Properties predicted by machine learning for known or invented materials (not calculations).

| compound | space group | system | theory | remark | result |
|---|---|---|---|---|---|
| Cs2 Ni1 S4 Si1 | P4/mmm | - | ML-r²SCAN | - | predicted bandgap energy 1.32 eV |
| Pr2O2(CO3) | Fmm2 | (311) surface, from the bulk band edges | ML-r2SCAN+U | 4f levels left out | VBM depth below vacuum 5.96 eV |
| CsSr2Nb3O10 (cesium strontium niobium oxide) | P4/mbm | neutral O monovacancy (VO), under oxygen-rich conditions | ML-r²SCAN | - | formation energy E_f 4.33 eV |
| Rb3Ag3SrBr8 (rubidium silver strontium bromide) | R-3m | - | ML-r2SCAN+U+rVV10 | - | electron band mass 0.39 m_e |